Surrogate-model predictions for known or invented materials (not simulated directly)

Calculations on the monoclinic LuIn2O3F3(10-1) surface (P2/c, #13) with ML-r2SCAN+rVV10 yield a specific surface energy of 1.1 J m⁻².

With ML-r²SCAN, we obtain for the rhombohedral Ag2Li2Zn15(11-20) surface (R-3m, #166) a specific surface energy of 1.0 J m⁻².

With ML-r²SCAN, we obtain for the tetragonal Ni2Pt3(103) surface (I4/mmm, #139) a specific surface energy of 2.0 J m⁻².

With ML-r²SCAN, we obtain for the orthorhombic ZrSbAs(120) surface (Pnnm, #58) a specific surface energy of 0.9 J m⁻².

Calculations on the monoclinic Pr2Sm3Au4(001) surface (P21/c, #14) with ML-r²SCAN yield a specific surface energy of 1.0 J m⁻².

Calculations on the (105) surface of MgSc7Al2 (I4/mmm) with ML-r²SCAN yield a specific surface energy of 1.3 J m⁻².

With ML-r²SCAN, we obtain for the tetragonal SrAu4In6(103) surface (I-42m, #121) a specific surface energy of 0.7 J m⁻².

Calculations on the hexagonal Lu6NBi2(10-11) surface (P-62m, #189) with ML-r²SCAN yield a specific surface energy of 1.0 J m⁻².